A fitted model's guesses for known or invented materials (not first-principles results).

ML-r2SCAN with HSE06's shift predicts that amorphous Co69Ga31 oxide (remark: a learned potential made the glass; this method failed a lab check) has a predicted Tauc bandgap E$_g$ of 3.74 eV. ML-r2SCAN with HSE06's shift predicts that amorphous Ca68Si32 oxynitride with 50% N (remark: a learned potential made the glass; this method failed a lab check) has a predicted Tauc bandgap E$_g$ of 3.64 eV. ML-r2SCAN with HSE06's shift predicts that a-Hf$_{0.81}$Ti$_{0.1}$Ta$_{0.09}$O$_{2.04}$ (remark: a learned potential made the glass; this method failed a lab check) has a predicted Tauc bandgap E$_g$ of 4.45 eV. ML-r2SCAN with HSE06's shift gives amorphous As48Se31P21 (remark: a learned potential made the glass; this method failed a lab check) a predicted Tauc bandgap E$_g$ of 1.17 eV. ML-r2SCAN with HSE06's shift gives amorphous Mo58Hf36B6 oxide (remark: a learned potential made the glass; this method failed a lab check) a predicted Tauc bandgap E$_g$ of 4.06 eV. ML-r2SCAN with HSE06's shift predicts that amorphous Ge4W85Sb11 (remark: a learned potential made the glass; this method failed a lab check) has a predicted Tauc bandgap E$_g$ of 2.69 eV. ML-r2SCAN with HSE06's shift gives a-La$_{0.1}$As$_{0.09}$Se$_{0.81}$ (remark: a learned potential made the glass; this method failed a lab check) a predicted Tauc bandgap E$_g$ of 1.51 eV. ML-r2SCAN with HSE06's shift predicts that amorphous Cr82P12Ge6 oxide (remark: a learned potential made the glass; this method failed a lab check) has a predicted Tauc bandgap E$_g$ of 3.76 eV. ML-r2SCAN with HSE06's shift gives a-Bi$_{0.87}$Y$_{0.13}$O$_{1.5}$ (remark: a learned potential made the glass; this method failed a lab check) a predicted Tauc bandgap E$_g$ of 3.00 eV. ML-r2SCAN with HSE06's shift predicts that a-Si$_{0.61}$Ca$_{0.21}$Al$_{0.11}$Mg$_{0.07}$O$_{1.665}$ (remark: a learned potential made the glass; this method failed a lab check) has a predicted Tauc bandgap E$_g$ of 6.61 eV. ML-r2SCAN with HSE06's shift gives amorphous B75La25 oxide (remark: a learned potential made the glass; this method failed a lab check) a predicted Tauc bandgap E$_g$ of 6.67 eV. ML-r2SCAN with HSE06's shift predicts that amorphous germanium aluminum oxynitride (Al/(Ge+Al) = 0.39, N/(N+O) = 0.31) (remark: a learned potential made the glass; this method failed a lab check) has a predicted Tauc bandgap E$_g$ of 3.86 eV. ML-r2SCAN with HSE06's shift predicts that amorphous Ge40As23Te37 (remark: a learned potential made the glass; this method failed a lab check) has a predicted Tauc bandgap E$_g$ of 0.42 eV. ML-r2SCAN with HSE06's shift gives a-In$_{0.03}$Ge$_{0.02}$Se$_{0.95}$ (remark: a learned potential made the glass; this method failed a lab check) a predicted Tauc bandgap E$_g$ of 1.43 eV. ML-r2SCAN with HSE06's shift gives amorphous aluminum zinc oxynitride (Zn/(Al+Zn) = 0.17, N/(N+O) = 0.05) (remark: a learned potential made the glass; this method failed a lab check) a predicted Tauc bandgap E$_g$ of 4.47 eV. ML-r2SCAN with HSE06's shift gives a-Hf$_{0.35}$Al$_{0.32}$Zr$_{0.33}$O$_{1.84}$ (remark: a learned potential made the glass; this method failed a lab check) a predicted Tauc bandgap E$_g$ of 5.38 eV.